Estimates, from a fitted model

For each compound: ML-estimated E_g [eV]; ML-estimated bulk modulus K [GPa]; ML-estimated thermal conductivity [W/mK]; ML-estimated Debye temperature [K]
KZn₃.₆Co₀.₄B₃O₉ = 2.6, 66, 3.31, 392
Li₂Ga₂SiSe₆ = 3.1, 35.0, 1.81, 245
AgAlSi₀.₉₅Ge₀.₀₅S₄ = 3.5, 44.8, 0.86, 293
SrLa₄Ti₆Fe₄O₂₃ = 1.6, 168, 1.87, 509
BaGd₂Se₂O₂ = 3.0, 72, 1.83, 250
TlSc3O5 = 3.8, 136, 3.06, 448
Ba4Cr3S9Sn2 = 1.1, 51, 0.83, 251
Ti₃Se₈ = 0.44, 46.0, 1.92, 236